# Predictions of a model fitted to DFT for possibly hypothetical materials

When PdCr4S8 (P-3m1) is calculated with ML-r²SCAN, the spin polarisation of the current is 9 %.
When Fe2V5Al (I4/mmm) is calculated with ML-r²SCAN, the spin polarisation of the current is 7 %.
When EuPdSeO6 (P312) is calculated with ML-r²SCAN, the spin polarisation of the current is 99 %.
When NiRu2Cu (P4/mmm) is calculated with ML-r²SCAN, the spin polarisation of the current is -1 %.